Estimates for ideal, clean interfaces

film of Y₅Si₃ (0001) on BaF₂ (111) | surrogate r²SCAN+rVV10 (remark: this method failed a lab check: work of separation) | work of separation (WoS): 0.9 J/m^2
film of GeSb₂Te₄ (0001) on Bi₂O₂S (110) | surrogate r²SCAN+rVV10 | work of separation (WoS): 0.3 J/m^2
P63/mmc Ta2AlC(0001) on P63mc CdS(0001)A | surrogate r²SCAN+rVV10 (remark: this method failed a lab check: work of separation) | work of separation (WoS): 3.2 J/m^2
film of Nb (100) on Ni₃C (101̄4) | surrogate r²SCAN+rVV10 | work of separation (WoS): 5 J/m^2